Estimated by a model fitted to DFT

surrogate r2SCAN+rVV10 run on Pm-3n Mo₃Si(100) on top of P4/mbm RbAlF₄(001) (remark: this method failed a lab check: work of separation) finished: separation work = 0.37 J/m^2
surrogate r2SCAN+rVV10 run on Pnma YCuS₂(100) on top of Fm-3m PbTe(111) finished: separation work = 0.37 J/m^2
surrogate r2SCAN+rVV10 run on Im-3m Nb(111) on Pm-3m MgAg(100) finished: separation work = 2.92 J/m^2
surrogate r2SCAN+rVV10 run on C2/m Ga₂O₃(100) on top of Pnnm FeP₂(010) finished: separation work = 0.75 J/m^2
surrogate r2SCAN+rVV10 run on Pa-3 CuS₂(110) on top of Immm Nb₃B₄(001) finished: separation work = 3.76 J/m^2
surrogate r2SCAN+rVV10 run on Imma BaAg₂(011) on top of I4₁/a HfGeO₄(112) (remark: this method failed a lab check: work of separation) finished: separation work = 1.67 J/m^2
surrogate r2SCAN+rVV10 run on R-3m LiRhO₂(10-14) on top of P-4m2 AlInAs₂(100) [zincblende (110)] finished: separation work = 2 J/m^2
surrogate r2SCAN+rVV10 run on Pm-3m HfIr3(100) on Cmc21 Sr2Nb2O7(010) (remark: this method failed a lab check: work of separation) finished: separation work = 1.66 J/m^2